ML estimates for real and hypothetical materials (not first-principles results):

C₁₇H₁₃CoN₂Se₂ in No. 2, (2 1 2)-oriented surface | ML-r2SCAN+rVV10 | surface energy σ 0.1 J m⁻²
Sr2W3TeS4 in P3m1, (11-20) surface | ML-r2SCAN | surface energy σ 0.6 J m⁻²